Machine-learning estimates, not calculations

When P4_2/mnm RuO2(110) deposited on P2_1/m Zn3Mo2O9(101) is calculated with surrogate r²SCAN+rVV10 (remark: this method failed a lab check: work of separation), the ideal work of separation is 1.15 J m⁻².

When Ag(111) on NiSi2(110) (fluorite structure) is calculated with surrogate r²SCAN+rVV10 (remark: this method has passed no lab check, and failed one on pairs that react), the ideal work of separation is 2.07 J m⁻².

We ran surrogate r²SCAN+rVV10 on Mo(110) on top of N-terminated ε-Fe2N-type Ta2N(−12−11) (remark: this method has passed no lab check, and failed one on pairs that react) and found that its ideal work of separation is 4.35 J m⁻².

When P-62m Pd2Si(11-21) deposited on Fm-3m Rb2Se(111) is calculated with surrogate r²SCAN+rVV10 (remark: this method failed a lab check: work of separation), the ideal work of separation is 0.53 J m⁻².

When Fm-3m Co2FeAl(100) on P-4m2 Si3Ge(110) [diamond structure (100)] is calculated with surrogate r²SCAN+rVV10 (remark: this method failed a lab check: work of separation), the ideal work of separation is 4.11 J m⁻².

When Fm-3m Rh2P(110) on P63/m Nb3S4(10-10) is calculated with surrogate r²SCAN+rVV10, the ideal work of separation is 1.9 J m⁻².

We ran surrogate r²SCAN+rVV10 on Pm-3m Cu3Au(110) deposited on R-3m B(01-12) (remark: this method failed a lab check: work of separation) and found that its ideal work of separation is 3.25 J m⁻².

When Ta(110) on La2SiO5(100) (X1 oxyorthosilicate structure) is calculated with surrogate r²SCAN+rVV10 (remark: this method failed a lab check: a work of adhesion's change between two substrates), the ideal work of separation is 1.53 J m⁻².

When Pm-3m ScRh3(110) deposited on I4_1/a CaZnF4(001) is calculated with surrogate r²SCAN+rVV10 (remark: this method failed a lab check: work of separation), the ideal work of separation is 1.3 J m⁻².

We ran surrogate r²SCAN+rVV10 on Cmcm YGe3(010) deposited on Fm-3m Au(111) and found that its ideal work of separation is 2.68 J m⁻².

When Pnma Sr2Si(001) deposited on P6_3mc ZnO(11-20) is calculated with surrogate r²SCAN+rVV10, the ideal work of separation is 1.43 J m⁻².

We ran surrogate r²SCAN+rVV10 on P-6m2 ZrTe(11-20) on Cmce KO(111) (remark: this method failed a lab check: work of separation) and found that its ideal work of separation is 0.3 J m⁻².

We ran surrogate r²SCAN+rVV10 on Pnnm Zr2Se(110) on Fm-3m La(111) and found that its ideal work of separation is 2.19 J m⁻².

We ran surrogate r²SCAN+rVV10 on TiAl(101) on top of C49-type HfSi2(111) (remark: this method has passed no lab check, and failed one on pairs that react) and found that its ideal work of separation is 3.2 J m⁻².

We ran surrogate r²SCAN+rVV10 on K(110) on top of MnP-type PdSi(011) (remark: this method has passed no lab check, and failed one on pairs that react) and found that its ideal work of separation is 1.39 J m⁻².

We ran surrogate r²SCAN+rVV10 on Pm-3m BaSnO3(100) deposited on R-3m KTbS2(10-14) and found that its ideal work of separation is 1.8 J m⁻².